crystal, symmetry, system, method, remark, (0/−1) thermodynamic transition level above the valence band edge [eV]
Mg₂GeS₃, No. 9, S on the Ge site, ML-HSE06 hybrid DFT, further charges may be stable, 1.11
Ti₃O₃N₂, No. 8, Al incorporated on the Ti sublattice, ML-r²SCAN with HSE06 band edges, further charges may be stable, 0.43
Ni(SCN)₂, No. 12, C vacancy defect, ML-HSE06 hybrid DFT, further charges may be stable, 1.87
Ca₁₁Si₄O₁₉, No. 8, N incorporated on the O sublattice, ML-HSE06 hybrid DFT, further charges may be stable, 1.71
GaAlAs₂, No. 156, As on the Al site, ML-r²SCAN with HSE06 band edges, further charges may be stable, 1.79
Al2O3, R-3c, Hf on Al's site, ML-PBE0, further charges may be stable, 7.98
LiScO₂, No. 160, H at an interstitial site, ML-HSE06 hybrid DFT, further charges may be stable, 4.09
Zn₂As₂O₇, No. 15, Cr incorporated on the Zn sublattice, ML-HSE06 hybrid DFT, further charges may be stable, 3.93
Cs₆Te₂S, No. 162, N incorporated on the S sublattice, ML-DD-RSH-CAM, further charges may be stable, 3.30
Zn₂SSe, No. 156, Li incorporated on the Zn sublattice, ML-r²SCAN+rVV10 with HSE06 band edges, further charges may be stable, 0.14
Te, No. 152, substitutional Ca, ML-r²SCAN+rVV10 with HSE06 band edges, further charges may be stable, 0.14
BaMgF4, C2/c, Mg vacancy, ML-DD-RSH-CAM, further charges may be stable, 3.76
zinc blende MgS, -, C incorporated on the S sublattice, ML-DD-RSH-CAM, further charges may be stable, 3.41
SrCa₅Te₆, No. 12, Li incorporated on the Sr sublattice, ML-r²SCAN with HSE06 band edges, further charges may be stable, 0.08
Y2Mo4O15, P21/c, Ni on Mo's site, ML-r²SCAN with HSE06 band edges, further charges may be stable, 2.22
Dy₂O₃, No. 206, F incorporated on the O sublattice, ML-HSE06 hybrid DFT, further charges may be stable; 4f levels left out, 5.47
GaN, No. 186, Ca incorporated on the Ga sublattice, ML-HSE06 hybrid DFT, further charges may be stable, 0.48
Fe2CrSe4, Cm, Se vacancy, ML-HSE06 hybrid DFT, further charges may be stable, 0.68
GaAlP₂, No. 160, Cd incorporated on the Ga sublattice, ML-HSE06 hybrid DFT, further charges may be stable, 0.08
BiAl₃P₄, No. 215, P vacancy defect, ML-DD-RSH-CAM, further charges may be stable, 0.97
Mg5CdSe6, C2/m, Cd on Se's site, ML-DD-RSH-CAM, further charges may be stable, 2.58
Pb2Ti3O8, C2/m, interstitial H, ML-HSE06 hybrid DFT, further charges may be stable, 2.72
NF3·3HF, P1, F vacancy, ML-r²SCAN+rVV10 with HSE06 band edges, further charges may be stable, 6.42
olivine-type Mg₂GeSe₄, -, N incorporated on the Se sublattice, ML-r²SCAN with HSE06 band edges, further charges may be stable, 0.43